Task: estimate the ML-DFT (r2SCAN) result for Al7MnCa (#22).
Answer: 66 component of the elastic stiffness tensor in Voigt notation 39.6 GPa

Task: estimate the ML-DFT (r2SCAN) result for Y4Rh3Ir (P4/mmm).
Answer: 66 component of the elastic stiffness tensor in Voigt notation 36.9 GPa

Task: estimate the ML-r2SCAN+rVV10 result for ScMg2AgSe4 (#8).
Answer: 66 component of the elastic stiffness tensor in Voigt notation 15.9 GPa

Task: estimate the ML-DFT (r2SCAN) result for Cu2SrGe2 (#139).
Answer: 66 component of the elastic stiffness tensor in Voigt notation 34.2 GPa

Task: estimate the ML-r2SCAN+rVV10 result for Ga2Cu2Te3S (#5).
Answer: 66 component of the elastic stiffness tensor in Voigt notation 39.4 GPa

Task: estimate the ML-DFT (r2SCAN) result for SmNi2Sn2 (I4/mmm).
Answer: 66 component of the elastic stiffness tensor in Voigt notation 30.6 GPa

Task: estimate the ML-DFT (r2SCAN) result for CsLi7(V2O7)2 (P-1).
Answer: 66 component of the elastic stiffness tensor in Voigt notation 21.8 GPa

Task: estimate the ML-DFT (r2SCAN) result for WNi3 (#59).
Answer: 66 component of the elastic stiffness tensor in Voigt notation 85.3 GPa

Q: What does ML-r2SCAN+U give for NiMg4O5 (#12)?
A: The 66 component of the elastic stiffness tensor in Voigt notation is 134.8 GPa.

Q: What does ML-DFT (r2SCAN) give for CuMnLaSi2 (#119)?
A: The 66 component of the elastic stiffness tensor in Voigt notation is 70.2 GPa.

Task: estimate the ML-r2SCAN+rVV10 and r2SCAN result for PtAg2Se3 (#9).
Answer: 66 component of the elastic stiffness tensor in Voigt notation 17.0 GPa

Q: What does ML-DFT (r2SCAN) give for CuNi2P2 (#14)?
A: The 66 component of the elastic stiffness tensor in Voigt notation is 60.4 GPa.